Within ML-HSEsol, lithium neodymium selenide (Li5NdSe4) [C2/m] (remark: 4f levels left out) is found to have an estimated band gap of 2.5 eV.